(310) cubic Rb3NbPo4 surface [I-43m, no. 217] | an ML model of the study of adsorption in HSE06 (starting from r2SCAN's structures) | HSE06 adsorption energy of CO -0.38 eV
rhombohedral Mg-Pt-Sn compound Mg4Pt3Sn [R-3m, no. 166] | ML-DFT-r2SCAN | plasma frequency 6.14 eV
monoclinic Mg2TeSe [Cm, no. 8], Te antisite on the Mg site | ML-DD-RSH-CAM (remark: further charges may be stable) | charge-state transition level (0/1-) referenced to the VBM 2.38 eV
Ni(100)/ZrS2 monolayer junction | ML-r2SCAN+rVV10 with HSE06 band edges (remark: this method failed a lab check) | n-type SBH 0.54 eV